Surrogate-model predictions

{"formula": "Ta₂N(101̄0)/LaZn(110) interface", "xc": "surrogate r2SCAN+rVV10", "work of separation (WoS) [J/m²]": 3.1}
{"formula": "V₆Si₅(011)/W₂C(101) interface", "xc": "surrogate r2SCAN+rVV10", "work of separation (WoS) [J/m²]": 4.83}